# Predictions of a model fitted to DFT for real and hypothetical materials (not calculations)

rhombohedral Sc5SrAu5 (space group R3m, no. 160) was studied in ML-r2SCAN, where its bare plasma frequency ωpl equals 2.52 eV.
Within ML-r2SCAN, Mn6PtAu6 (space group F-43m) is found to have a bare plasma frequency ωpl of 4.13 eV.
orthorhombic Mg8Au2Zr3 (space group Cmmm, no. 65) was studied in ML-r2SCAN, where its bare plasma frequency ωpl equals 2.97 eV.
Within ML-r2SCAN, monoclinic CuAuO (space group C2/m, no. 12) is found to have a bare plasma frequency ωpl of 2.19 eV.